Estimates, from a fitted model

Each compound, then its ML-estimated band gap [eV]
Ba₃InB₃O₉ | 4.48
Al₂Cs₂Te₅ | 1.92
Ti₀.₉₆Ho₀.₀₄S₂ | 0.77
CsPbBr₀.₈₆Cl₂.₁₄ | 2.74
BeSc₂CaO₅ | 5.47
SiS₂O₆ (P2₁/c) | 6.83
RbCdTb₃O₆ | 4.10
Sn₂GaKS₆ | 2.65